Machine-learning estimates, not calculations

With ML-estimated r2SCAN+rVV10, we obtain for Fm-3m Ir(110) on P42/mnm Bi2MgO6(100) (remark: this method failed a lab check: work of separation) a work of separation of 3.7 J/m².

With ML-estimated r2SCAN+rVV10, we obtain for P-Ti3AlC(100)/cubic LaSb(100) a work of separation of 1.61 J/m².